Estimates for ideal, clean interfaces

Compound  Method  Remark  Ideal work of separation [J/m^2]
Cu(001) on CuAl2-type Ni2B(112)  ML-r2SCAN+rVV10  this method has passed no lab check, and failed one on pairs that react  3.72
Ce(111) on rutile-type SnO2(101)  ML-r2SCAN+rVV10  this method failed a lab check: a work of adhesion's change between two substrates  5.94
Nb(110) deposited on Fe3C(110)  ML-r2SCAN+rVV10  -  4.37
Zr3Te(110) deposited on CaHBr(001)  ML-r2SCAN+rVV10  this method failed a lab check: work of separation  0.53
LaBi(100) deposited on MoGe2(101)  ML-r2SCAN+rVV10  -  1.59
HoRh(110) deposited on GaF3(01-12)  ML-r2SCAN+rVV10  this method failed a lab check: work of separation  1.93
NiS(02-21) deposited on InGaP2(100) [zincblende (110)]  ML-r2SCAN+rVV10  this method failed a lab check: work of separation  1.14
tetragonal MoO2(100) deposited on LaRu2(110)  ML-r2SCAN+rVV10  -  2.46
cubic TaN(100) deposited on PrMg2(111)  ML-r2SCAN+rVV10  -  2.22
RhTe(10-11) deposited on Ta2Se3(10-1)  ML-r2SCAN+rVV10  -  0.72
AcH2(111) deposited on Pt2Ge3(100)  ML-r2SCAN+rVV10  -  2.13
LiO(10-12) deposited on SrMg2N2(0001)  ML-r2SCAN+rVV10  -  1.54
Nb3Ge(100) deposited on Pt6Si5(001)  ML-r2SCAN+rVV10  -  4.04
Ta(111) deposited on TiSe2(0001)  ML-r2SCAN+rVV10  -  2.29
hexagonal YSi2(11-20) deposited on Co2MnGe(110)  ML-r2SCAN+rVV10  -  2.92
Ga(010) on GaN(11−20) (wurtzite structure)  ML-r2SCAN+rVV10  this method failed its lab check  1.64
Sr(001) on Li-ended γ-LiAlO2-type LiAlO2(101)  ML-r2SCAN+rVV10  this method failed a lab check: a work of adhesion's change between two substrates  0.71
Zn(0001) on Fe2P-type Pd2Si(11−21)  ML-r2SCAN+rVV10  this method has passed no lab check, and failed one on pairs that react  1.97
MgAl2O4(110) deposited on CoAl2O4(110)  ML-r2SCAN+rVV10  -  4.26
Re(10-10) deposited on Cu2CdSiSe4(010)  ML-r2SCAN+rVV10  this method failed a lab check: work of separation  1.71
ScSi(001) deposited on rhombohedral LaAlO3(10-14)  ML-r2SCAN+rVV10  this method failed a lab check: work of separation  1.6
Mo(110) deposited on CdTe(110)  ML-r2SCAN+rVV10  this method failed a lab check: work of separation  1.82
I4/mmm NbPd3(001) on R-3m LaCuO2(01-12)  ML-r2SCAN+rVV10  this method failed a lab check: work of separation  2.44
P63/mmc MnAs(10-11) on Fm-3m MgS(100)  ML-r2SCAN+rVV10  this method failed a lab check: work of separation  0.54
CsF(110) deposited on tetragonal GeO2(110)  ML-r2SCAN+rVV10  -  0.55
P63mc ZnO(11-20) on R-3c Fe2O3(01-12)  ML-r2SCAN+rVV10  -  2.46
NdAlO3(11-20) deposited on ferroelectric orthorhombic HfO2(110)  ML-r2SCAN+rVV10  -  2.46
YPO4(100) deposited on ZrGeO4(112)  ML-r2SCAN+rVV10  -  2.02
Nb2AlC(10-10) deposited on Tc(10-10)  ML-r2SCAN+rVV10  -  3.29
Pt2Si(112) deposited on Zr2Ni(101)  ML-r2SCAN+rVV10  -  4.04
Bi4Se3(0001) deposited on Nb2GaC(0001)  ML-r2SCAN+rVV10  -  3.03
TaNi2(112) deposited on In(110)  ML-r2SCAN+rVV10  -  2.88